Estimated by a model fitted to DFT

When copper in place of one silicon atom next to a chlorine atom at an interstitial site in diamond cubic Si [Fd-3m] is calculated with ML-predicted HSE06, the binding energy of the complex formed via Cu_Si(0) + Cl_i(+1) → Cu_Si–Cl_i(+1) is 1.06 eV.

We ran ML-estimated HSE06 on a complex of Al substituting for In and a Ni_In substitution in bixbyite In2O3 [Ia-3] and found that its binding energy (Fermi level at the host's own trapped hole's level) is 0.13 eV.